* ZnAg3Ca [I4mm]: ML-r²SCAN absorption of a small sphere in water (700 to 1350 nm) 2.91 μm²/μm³
* NiRuF6 [P-31c]: ML-r2SCAN+U shifted to the HSE06 gap refractive index at 589 nm (along c) 1.81